Calculated results with some random noise added

Q: What does approximate HSE06 give for Y migration by the vacancy mechanism in GeO2 (space group P42/mnm) (rutile, on Ge's site, paired with a vacancy of Ge, charge -5) (remark: The guest and the vacancy have formal charges of one sign, so they may repel, and be kept together only by the definition)?
A: The migration energy (within the (1 1 0) plane) is 3.24 eV.

Q: What does approximate r2SCAN give for Si atom at an interstitial site with charge +2 in zinc-blende GaAs?
A: The migration barrier (in all three dimensions) is 1.15 eV.

Q: What does approximate HSE06 give for interstitial Zr atoms in the +1 charge state in zinc-blende ZnSe (unpaired electrons: 3) (remark: The search reached its limit of time before it had tried every likely hop, so a lower path is likelier than usual; If the spin changes on the way, to 1 unpaired electrons, the barrier in r2SCAN could be as low as 0.78 eV)?
A: The energy barrier for diffusion (excluding formation) (in all three dimensions) is 1.62 eV.

Task: estimate the approximate HSE06 result for Au migration by the interstitial mechanism in Sc2O3 (space group Ia-3) (bixbyite, charge -1) (remark: In r2SCAN a form with the displaced host atom further from the guest, or the host further rearranged, lies up to 0.8 eV below the lowest compact form).
Answer: hopping barrier for long-range diffusion (in all three dimensions) 1.43 eV

Q: What does approximate HSE06 give for Co migration by the interstitial mechanism in AlAs (space group F-43m) (zinc-blende, charge +1, unpaired electrons: 2)?
A: The kinetic barrier to long-range diffusion (in all three dimensions) is 0.86 eV.

Q: What does approximate r2SCAN give for interstitial H atoms carrying total charge +1 in SrTiO3 (space group I4/mcm) (tetragonal)?
A: The migration enthalpy (in all three dimensions) is 0.18 eV.

Q: What does approximate r2SCAN give for Ca_i in the +2 charge state in In2O3 (space group Ia-3) (bixbyite)?
A: The energy barrier for diffusion (excluding formation) (in all three dimensions) is 1.84 eV.

Q: What does approximate HSE06 give for N_int^+1 in CdTe (space group F-43m) (zinc-blende, unpaired electrons: 2)?
A: The migration barrier (in all three dimensions) is 1.27 eV.

Task: estimate the approximate r2SCAN result for Mg interstitial [+2] in BN (space group P63/mmc) (hexagonal).
Answer: migration barrier (within the (0 0 1) plane) 0.86 eV

Task: estimate the approximate r2SCAN result for interstitially diffusing As, q = +3 in ZrSiO4 (zircon-type).
Answer: rate-limiting migration barrier (along [0 0 1]) 1.62 eV

Task: estimate the approximate r2SCAN result for the 0 state of interstitial Pd atoms in wurtzite ZnO.
Answer: activation energy for migration (in all three dimensions) 0.82 eV

Task: estimate the approximate r2SCAN result for the +2 state of diffusing Zr interstitials in ZnS (space group F-43m) (zinc-blende).
Answer: hopping barrier for long-range diffusion (in all three dimensions) 0.83 eV